Approximate values from a learned model for materials that may not exist.

[ML-r²SCAN] HfPt₃–CdZnTe₂(110) interface: interfacial energy σ = 1.21 J m-2
[ML-r²SCAN] ScPt on SiGe(110): interfacial energy σ = 0.46 J m-2
[ML-r²SCAN] YPt₃–AlSb(001) interface: interfacial energy σ = -0.21 J m-2
[ML-r²SCAN] ZrNi–AlGaN₂(0001) interface: interfacial energy σ = -0.21 J m-2
[ML-r²SCAN] NbPtSi–InGaP₂(001) interface: interfacial energy σ = 1.02 J m-2
[ML-r²SCAN] HfGe–Cd₂SeTe(110) interface: interfacial energy σ = 0.54 J m-2
[ML-r²SCAN] WB–Si(111) interface, with interfacial W: interfacial energy σ = 1.43 J m-2
[ML-r²SCAN] LaIr2 on ZnO(000-1): interfacial energy σ = -2.20 J m-2
[ML-r²SCAN] V₃Rh–6H-SiC(0001) interface: interfacial energy σ = 1.74 J m-2
[ML-r²SCAN] Hf2Ga on Ga2AsP(001): interfacial energy σ = 0.13 J m-2
[ML-r²SCAN] Sm on InAlP2(001): interfacial energy σ = -3.09 J m-2
[ML-r²SCAN] Na–InGaAs₂(001) interface: interfacial energy σ = -0.86 J m-2
[ML-r²SCAN] Sb–BeTe(001) interface: interfacial energy σ = 0.68 J m-2
[ML-r²SCAN] Pd5B2 on Ge(001): interfacial energy σ = 0.30 J m-2
[ML-r²SCAN] Nb₃Ge–InGaP₂(001) interface: interfacial energy σ = -0.10 J m-2
[ML-r²SCAN] Lu₅Si₃–Ge(111) interface: interfacial energy σ = -0.07 J m-2
[ML-r²SCAN] ScP–CdSe(0001̄) interface: interfacial energy σ = -0.23 J m-2
[ML-r²SCAN] MgGa₂–Si(111) interface: interfacial energy σ = 0.65 J m-2
[ML-r²SCAN] Au₃In–AlSb(001) interface: interfacial energy σ = 0.15 J m-2
[ML-r²SCAN] LaGe–GaSb(001) interface: interfacial energy σ = -0.34 J m-2
[ML-r²SCAN] LaNi₃–AlGaN₂(101̄0) interface: interfacial energy σ = 0.53 J m-2
[ML-r²SCAN] Sr on ZnO(10-10): interfacial energy σ = -4.59 J m-2
[ML-r²SCAN] Pb–F-terminated diamond(111) interface: interfacial energy σ = -5.13 J m-2
[ML-r²SCAN] ScPd3 on AlGaAs2(001): interfacial energy σ = 0.45 J m-2